A machine-learned model estimated all of the following values to approximate the stated functional; they are not calculations or measurements. Some random noise has been added.

Based on ML-predicted HSE, the neutral-interstitial binding energy for interstitial boron held at a vacancy decorated with one Be on adjacent substitutional sites in diamond cubic Si (Fd-3m) is estimated at 6.2 eV.
As for an O–Zn defect pair (O_Ge–Zn_Ge) in diamond-cubic germanium, the binding energy (positive if they attract) (between neutral defects) with ML-predicted HSE comes out at about 1.42 eV.
Turning to a film of Ga(010) on WSi2(101) (molybdenum disilicide structure) with oxygen at a dose of 1.2e15 cm^-2 at the interface (remark: not checked against measurements), the ML-predicted r²SCAN work of separation (relaxed separated slabs minus the joined interface, per unit area, with the impurity on its preferred side) amounts to 0.7 J/m2.
Property: interface segregation energy (referenced to the dopant inside the semiconductor, negative if the best interface site attracts it); system: one hafnium atom in an interstitial position at the buried interface of RhO2 (relaxed from COD 1538934)-covered SiGe(100) (remark: an idealized interface); ML-predicted r²SCAN value: about -3.8 eV.
[ML-predicted HSE] The pair binding energy (> 0 is attractive) for neutral pair from neutral constituents for niobium in an interstitial position paired with cobalt in an interstitial position (Nbᵢ–Coᵢ) in tetragonal SrTiO₃ is about 0.7 eV.
The dopant segregation energy (best interface site relative to the semiconductor interior, negative if the interface is preferred) that ML-predicted r²SCAN assigns to an extra zinc atom between lattice sites at the junction of Ta and Si(100) (remark: an idealized interface) is -2.35 eV.
The entry for a layer of Cu(111) on a substrate of WO3(010) (monoclinic tungsten trioxide structure) with carbon at 4.5 atoms per nm² sandwiched between them (remark: not checked against measurements) records the ML-predicted r²SCAN relaxed work of separation as 0.53 J/m2.
Next is the AgMg(110)/IrO2(100) (rutile structure) boundary decorated with 3.5 atoms of chromium per square nanometre (remark: not checked against measurements), where ML-predicted r²SCAN puts the separation energy per unit area (after relaxation, impurity kept on the side that minimizes the energy) at 3.1 J/m2.
The ML-predicted r²SCAN result for the impurity-modified work of separation of Ag(111) bonded to LaScO3(001) (orthorhombic perovskite structure) with 4.3 phosphorus atoms per square nanometre in between (remark: not checked against measurements) is 0.8 J/m2.
